Surrogate-model predictions

V3Ge(100) (Pm-3n)/Pt2Ge(10-11) (P-62m) stack | ML-r2SCAN+rVV10 | interface separation energy: 4.4 J/m²